Estimated by a model fitted to DFT

- GaN, As atom at an interstitial site in charge state +1, wurtzite: ML-r2SCAN migration barrier 1.06 eV